Calculated results with some random noise added

At the approximate HSE06 level, Si occupying one Hf site with the N_O substitutional defect as its nearest neighbour in monoclinic HfO2 (remark: some electrons of N_O–Si_Hf(-2) may be the host's own; some electrons of N_O–Si_Hf(-3) may be the host's own) shows a -2/-3 thermodynamic level (from VBM) of 5 eV.